Machine-learning estimates, not calculations

ML-predicted DFT-r2SCAN run on tetragonal ZrO₂ (P4₂/nmc), interstitial La (Laᵢ) diffusion, q = +3 finished: migration barrier = 2.46 eV